# A fitted model's guesses for real and hypothetical materials

Q: What does ML-r2SCAN+rVV10 give for amorphous SnS9 (remark: a learned potential made the glass)?
A: The Young's modulus (Y) is 12.3 GPa.

Task: estimate the ML-DFT-r2SCAN result for amorphous Ti21.1Zn9.4Y7.2O62.3 (remark: a learned potential made the glass).
Answer: static relative permittivity ε_r 24.4

Task: estimate the ML-r2SCAN+rVV10 result for In1 S2 Sb1 (No. 11).
Answer: compression modulus 37.9 GPa

Task: estimate the ML-DFT-HSE06 result for Se2 Te7 Zn9 (No. 22).
Answer: estimated electronic band gap 1.97 eV

Task: estimate the ML-r2SCAN+rVV10 result for the (0001) surface of SeTe3 (P-6m2).
Answer: surface formation energy 0.22 J/m^2

Q: What does ML-DFT-HSE06 give for O6 Sb1 Y3 (No. 199)?
A: The estimated electronic band gap is 3.32 eV.

Task: estimate the ML-r2SCAN on a learned potential's paths result for interstitial Sr diffusion in Cu3 O5 Sr2 (No. 65) (ion charge: 2, path: the easiest).
Answer: E_m 1.69 eV

Task: estimate the ML-DFT-HSE06 result for As16 Ga8 In7 La1 (No. 121).
Answer: estimated electronic band gap 0.72 eV

Q: What does ML-r2SCAN with hybrid band edges give for Ta0.8Tb0.2O2.3 on a GaN substrate (remark: a learned potential made the glass; this method failed a lab check; 4f levels left out)?
A: The CBO (Ta0.8Tb0.2O2.3 relative to GaN) is 1.44 eV.

Q: What does ML-r2SCAN+rVV10 give for Ba1 Bi1 La1 (No. 139)?
A: The ΔE_f is -0.94 eV/atom.

Q: What does ML-DFT-r2SCAN give for the Na–In exchange defect in Cr4 In1 Na1 O8 (No. 216) (charge: 0)?
A: The site-exchange energy for two neighboring atoms is 1.72 eV.

Q: What does ML-DFT-r2SCAN give for the (10-10) face of Hf1 N4 Ti3 (No. 164)?
A: The work function Φ is 3.32 eV.

Q: What does ML-DFT-r2SCAN give for La and V on each other's sites in V5La4 (I4/m) (charge: 0)?
A: The site-exchange energy for two neighboring atoms is 1.62 eV.

Task: estimate the ML-r2SCAN with hybrid band edges result for YO1.09N0.27 on a 4H-SiC substrate (remark: a learned potential made the glass; this method failed a lab check).
Answer: CBO (Y1O1.09N0.27 relative to 4H-SiC) -0.28 eV

Task: estimate the ML-HSE06+SOC result for S2 Te1 Zn3 (No. 9).
Answer: conduction-band effective mass 0.188 mₑ

Task: estimate the ML model of a learned potential result for amorphous Si21.1La11.1Al3.6O64.2.
Answer: mass density ρ_m 3.68 g cm⁻³

Task: estimate the ML-r2SCAN+rVV10 result for amorphous Ca47.5Mg2.5O50 (remark: a learned potential made the glass).
Answer: material density 2.89 g cm⁻³

Task: estimate the ML-HSE06 on a learned potential's paths result for Te vacancy hopping in antimony tritelluride (No. 166) (ion charge: -2, path: the easiest).
Answer: E_m 0.80 eV

Task: estimate the ML-DFT-r2SCAN result for Al1 Ir2 Mg3 (No. 6).
Answer: shear elastic modulus 53 GPa

Q: What does ML-r2SCAN with HSE06 band edges give for a N-for-O substitution in yttrium tungstate (No. 60) (remark: further charges may be stable)?
A: The transition level ε(0/-) measured from the VBM is 2.78 eV.

Q: What does ML-DFT-r2SCAN give for the (0001) face of Au1 B1 Hg1 (No. 187)?
A: The surface formation energy is 0.42 J/m^2.

Q: What does ML-r2SCAN on a learned potential's paths give for interstitial Cd diffusion in Cd1 Dy2 Pd2 (No. 127) (path: the easiest)?
A: The E_m is 0.35 eV.

Q: What does ML-r2SCAN+rVV10 give for the (11-20) face of tetraphosphorus nonaoxide (No. 166) (from the bulk band edges)?
A: The valence band maximum below the vacuum level is 8.31 eV.

Q: What does ML-DFT-r2SCAN give for the (010) face of Fe2 O8 Sr1 Ti2 (No. 15)?
A: The valence band maximum below the vacuum level is 5.88 eV.

Task: estimate the ML-DFT-r2SCAN result for the (100) surface of Mg2Pd5Cu (Pbam).
Answer: work function Φ 4.46 eV

Q: What does ML-r2SCAN+rVV10 give for Co1 Ge1 S3 (No. 148) (remark: without LO-TO splitting)?
A: The highest optical phonon frequency at Γ is 417 cm^-1.

Q: What does an ML model of a dielectric-dependent hybrid+SOC give for β-Al1.25Ga0.75O3/β-Al1.25In0.5Ga0.25O3 on β-Al0.5In0.25Ga1.25O3(−201) (remark: this method failed a lab check)?
A: The VBO (β-Al1.25Ga0.75O3 relative to β-Al1.25In0.5Ga0.25O3) is -0.33 eV.

Q: What does ML-DFT-r2SCAN give for amorphous Te33.5Al4.1O40.5N21.8 (remark: a learned potential made the glass)?
A: The formation energy per atom is -1.15 eV/atom.

Task: estimate the ML-r2SCAN+rVV10 result for Na3GaSe3 (P21/c).
Answer: shear elastic modulus 10.2 GPa

Task: estimate the ML-r2SCAN+rVV10 with HSE06 band edges result for the rhombohedral GeSb2Te4 (0001)/tetragonal HgCdTe2 (100) [zincblende (110)] interface, coincidence cell 4.
Answer: VBO (GeSb2Te4 relative to HgCdTe2) 0.40 eV

Task: estimate the ML-DFT-r2SCAN result for the (211) face of Ir1 Ti1 Zr1 (No. 74).
Answer: work function Φ 3.89 eV

Q: What does ML-r2SCAN+rVV10 with HSE06 band edges give for As on Se's site in BeAl2Se4 (I-42m) (in the growth that favours it most) (remark: further charges may be stable)?
A: The formation energy (E_F = E_g/2) is 0.90 eV.